Surrogate-model predictions

ML-estimated DFT-HSE06 gives the C_i–Mn_Al center in w-AlN (remark: shallow levels aren't counted) a transition level below conduction band (+2/+1) of 4.44 eV.

ML-estimated DFT-HSE06 gives the H_i–P_O center in quartz (SiO2) in P3221, #154 (remark: shallow levels aren't counted) a transition level below conduction band (+2/+1) of 6.39 eV.